Estimates, from a fitted model

# ML-estimated modulus of compression [GPa]; ML-estimated mean atomic volume [Å³]; ML-estimated formation enthalpy [eV atom⁻¹]; ML-estimated Debye temperature [K]; ML-estimated melting point [kelvin]
Cu4Mn0.97Co0.03Sn is 108 13.95 -0.06 325 1147
Na3Sn is 19.6 29.1 -0.24 227 842
Fe2Mo3C0.4N0.6 is 286 12.27 -0.12 440 1695
gold palladium arsenide (Au0.15Pd0.85As2) is 129 18.28 -0.30 298 1051
Ga17Ge3Ti2 is 74 17.69 -0.20 277 696
Cs4Sn23 is 32.0 33.3 -0.19 159 625
lutetium molybdenum oxide (Lu3MoO7) is 142 12.60 -3.3 401 2144
strontium bismuth sulfide (Sr8Bi4S17) is 44.3 26.0 -1.4 238 1313
F21Na5Ti4 is 30.0 14.13 -3.4 349 749
CeRhGa intermetallic is 96 19.84 -0.9 206 1390
Sn0.99Sb0.01 is 50 28.2 -0.04 198 487
P6/mmm SeAu5 is 105 18.71 0.08 130 1007
chromium niobium selenide (CrNbSe4) is 47.9 20.7 -0.8 233 1385
triclinic sodium gadolinium iodide (NaGdI4) (P-1) is 14.2 40.0 -1.5 120 841
PW2 is 284 14.28 -0.26 357 2319
neodymium dysprosium gold oxide (Nd9Dy2Au3O21) is 141 14.67 -3.1 349 2115
calcium aluminum bismuth oxide (CaAl2Bi2O7) is 80 14.70 -2.5 343 1496
FeNi2 intermetallic is 179 11.31 -0.08 451 1661
CaMoSi2O7 is 122 11.73 -2.9 574 1683
scandium tin oxide (Sc2Sn2O7) is 206 11.59 -2.9 600 2127
Mg2CoIr5B2 is 246 12.73 -0.37 329 1737
potassium calcium fluoride (KCaF3) is 50 16.75 -3.7 419 1409
Ca4Nb4SiPb6O22 is 84 14.29 -2.5 330 1479
hexagonal zinc iron sulfide (Zn0.1Fe0.9S) (P63mc) is 73 17.47 -0.59 312 1469
Co0.9Fe2.1Pb10Br3O13 is 44.4 18.67 -1.3 186 1127
Ba(ClO3)2 is 26.7 16.24 -0.9 234 619
Ba4HfMg2Ge4O16 is 90 15.56 -2.8 382 1817
NdAgSe2 is 57 25.1 -1.4 210 1459
magnesium aluminum chromium oxide (MgAlCrO4) is 184 9.96 -3.0 729 2415
C2/c NaCu(SiO3)2 is 58 12.30 -2.5 478 1319
Si5Rh3 is 185 14.01 -0.60 485 1617
Rb4PbCl6 is 14.1 33.9 -1.9 147 841